monoclinic IrIn$_4$Te$_2$ (C2/m, #12) was studied in ML-r²SCAN+rVV10 (remark: probably metallic, and in good metals electrons carry most of the heat), where its minimum lattice thermal conductivity κ$_{min}$ equals 0.36 W/m·K.